Estimated by a model fitted to DFT

At the ML-predicted HSE level, a nearest-neighbor C_{Mg}–Zr_{Mg} pair in magnesia (MgO) [Fm-3m] shows a binding energy (positive if they attract) (Fermi level at the valence band's top) of -0.55 eV.

According to ML-estimated HSE, vacancy-assisted diffusion of substitutional Cr on Si sites in diamond-cubic silicon (q=+3) has a migration barrier of 1.91 eV.

At the surrogate HSE level, Nb on Be's site next to S on O's site in wurtzite BeO [P63mc] (remark: shallow levels aren't counted) shows a transition level above valence band (-1/-2) of 8.76 eV.

According to ML-predicted r²SCAN, Br diffusing interstitially in zinc-blende gallium antimonide (q=+1) has a migration barrier of 1.09 eV.

According to surrogate HSE, a nearest-neighbor Al_{Si}–Re_{Si} pair in alpha-quartz silicon dioxide [P3221] has a binding energy (positive if they attract) (between neutral defects) of 4.09 eV.

At the estimated HSE level, I on O's site next to interstitial Li in Si2N2O [Cmc21] shows a binding energy (positive if they attract) (between neutral defects) of 3.23 eV.

At the ML-predicted HSE level, a nearest-neighbor C_{i}–K_{i} pair in anatase titania [I41/amd] shows a binding energy (positive if they attract) (C_i(+2) + K_i(+1) → C_i–K_i(+3)) of 0.06 eV.

At the ML-HSE level, a nearest-neighbor Mn_{Zr}–Sn_{Zr} pair in zircon (ZrSiO4) (remark: shallow levels aren't counted) shows a transition level above valence band (-1/-2) of 3.61 eV.

According to ML-HSE, a nearest-neighbor Vac_{As}–Vac_{As} pair in B3 aluminum arsenide has a binding energy (positive if they attract) (v_As(-1) + v_As(+1) → v_As–v_As(0)) of 1.15 eV.

According to ML-r²SCAN, Sb migration by the interstitial mechanism in Al2O3 [C2/m] (θ-phase, charge +1) has a migration barrier of 0.47 eV.

According to ML-predicted HSE, a nearest-neighbor Br_{O}–W_{Hf} pair in monoclinic hafnium dioxide has a binding energy (positive if they attract) (between neutral defects) of 1.37 eV.

At the ML-estimated HSE level, a nearest-neighbor Ge_{C}–Ge_{C} pair in 3C-silicon carbide (remark: shallow levels aren't counted) shows a transition level above valence band (+2/+1) of 0.31 eV.